LaTaTi₂Ni₄Pd₈ (P4/mmm, no. 123) by ML-r2SCAN meta-GGA → cohesive energy per atom with spin-orbit coupling (SOC) 5.0 eV/atom
AlGaRh₄Au₂ (P4̄2m, no. 111) by ML-r2SCAN meta-GGA → small-sphere absorption in water over the 400–700 nm range 16 μm²/μm³
NaF (Ima2, no. 46) by ML-r2SCAN shifted to the HSE06 gap → double refraction for 589 nm light 0.003
Ca6Sc3Zn18Ag4Rh2 (P1) by ML-r2SCAN meta-GGA → modulus of elasticity 75 GPa